compound; space group; method; remark; result
Zr2PdCu; #204; ML-r2SCAN meta-GGA; -; room-temperature resistivity 69 uOhm cm
CoNi4Cu; Pmmm; ML-r2SCAN meta-GGA; -; elastic shear modulus 92 GPa
Lu2GeO5; #58; ML-HSE06 hybrid DFT; -; predicted energy gap 5.2 eV
V5Cd10Br3Cl2O35; Pc; ML-r2SCAN meta-GGA; -; κ_L (avg., isotopically pure, 300 K, r2SCAN-BTE) 0.8 W/m·K
Ti12Al3Zn3In16Ag3; #147; ML-r2SCAN meta-GGA; -; formation enthalpy -0.2 eV/atom
UHf4N5; #166; ML-r2SCAN meta-GGA; -; bulk elastic modulus 255 GPa
amorphous yttrium silicon oxide (Y0.78Si0.22O1.61); -; ML-r2SCAN+rVV10; a learned potential made the glass; mass per unit volume 4.7 g/cm^3
Gd2Te4O11; #15; ML-r2SCAN meta-GGA; -; ion-clamped dielectric constant 4.4